## SbAs2 (No. 12)
ML-r2SCAN+rVV10 results
real part of the dielectric function at 633 nm: 9.8

## Y5TiSb (No. 123)
ML-r²SCAN results
real part of the dielectric function at 633 nm: -1.3

## Ga10PdLa2 (No. 55)
ML-r²SCAN results
real part of the dielectric function at 633 nm: -4.3

## BaTl3As2Pd5Rh (No. 25)
ML-r²SCAN results
real part of the dielectric function at 633 nm: -2.7

## Pd3Ni2As (P-3m1)
ML-r²SCAN results
real part of the dielectric function at 633 nm: -6.2

## Zr5NbRu6 (Immm)
ML-r²SCAN results
real part of the dielectric function at 633 nm: 7.4

## Al5Pd3Ca2 (No. 72)
ML-r²SCAN results
real part of the dielectric function at 633 nm: -9.7

## Sc3Ga4Ge4 (P2/m)
ML-r²SCAN results
real part of the dielectric function at 633 nm: -1.1

## Pt2WTa (No. 47)
ML-r²SCAN results
real part of the dielectric function at 633 nm: 0.4

## Cr3Cu3Ni3RhO12 (P-6m2)
ML-r2SCAN+U results
real part of the dielectric function at 633 nm: 6.2

## BaSiF (No. 166)
ML-r²SCAN results
real part of the dielectric function at 633 nm: 10.9

## Sr4Al8B8Pd4Pt21Rh3 (No. 12)
ML-r²SCAN results
real part of the dielectric function at 633 nm: -1.0